Neural-network predictions (not first-principles results)

formula, theory, remark, volumetric mass density [g/cc]
Ca₃₅Se₃₃Si₃₂ glass, ML-r2SCAN+rVV10, a learned potential made the glass, 3.21
"Ta₂O₅-TeO₂-SiO₂-Al₂O₃ glass (31.8 mol% SiO₂, 21.7 mol% Ta₂O₅ and 5.7 mol% Al₂O₃, balance TeO₂)", ML-r2SCAN+rVV10, a learned potential made the glass, 5.28
As₄₈S₃₄Sb₁₈ glass, ML-r2SCAN+rVV10, a learned potential made the glass, 4.25
W₅₁B₄₉ glass, ML-r2SCAN, a learned potential made the glass, 13.66
Si₀.₇₉Al₀.₂₁O₀.₄₄N₀.₉₇ glass, ML-r2SCAN+rVV10, a learned potential made the glass, 2.95
Al₀.₇₄La₀.₂₆O₀.₆N₀.₆ glass, ML-r2SCAN+rVV10, a learned potential made the glass, 4.26
"Ga₂O₃-SiO₂-HfO₂ glass (41.8 mol% Ga₂O₃ and 11.3 mol% HfO₂, balance SiO₂)", ML-r2SCAN+rVV10, a learned potential made the glass, 4.43
"Si-La-O-N glass (cation ratio Si:La = 86:14, N/(N+O) = 0.07)", ML-r2SCAN+rVV10, a learned potential made the glass, 2.97